Machine-learned estimates follow: all values approximate what the named method would give, and none is a calculation or measurement. Some random noise has been added.

ML-estimated HSE06 hybrid DFT puts the neutral-interstitial binding energy for an interstitial cobalt atom added to a vacancy with one Bi on neighbouring lattice sites in Si-I at 3.23 eV.
As for nickel in an interstitial position adjacent to titanium in an interstitial position (Ni_i–Ti_i) in diamond-cubic Ge (Fd-3m, No. 227), the binding energy (positive if they attract) (between neutral defects) with ML-estimated HSE06 hybrid DFT comes out at about 0.8 eV.
ML-estimated HSE06 hybrid DFT puts the complex binding energy (neutral pair from neutral constituents, positive if bound) for Al on Ge's site next to Ta on Ge's site in zinc-blende SiGe (F-43m, an ordered alloy) at 1.4 eV.
With exchange and correlation described by ML-estimated HSE06 hybrid DFT, the binding energy (positive if they attract) (between neutral defects) for a pair made of Re incorporated on the Ge sublattice and interstitial Ni in zinc-blende Si₀.₅Ge₀.₅ (atomically ordered alloy) is 2.0 eV.
For Se on Ge's site next to interstitial Ni in zinc-blende SiGe (F-43m, an ordered alloy), the pair binding energy for neutral defects (positive if bound) expected from ML-estimated HSE06 hybrid DFT is about 1.1 eV.
For the defect in diamond-cubic Ge (Fd-3m) made by adding an interstitial sulfur atom to a cluster of one Zn substituted next to a vacancy, ML-estimated HSE06 hybrid DFT gives the interstitial trapping energy (energy before capture minus energy after, neutral charge states throughout) as about 4.1 eV.
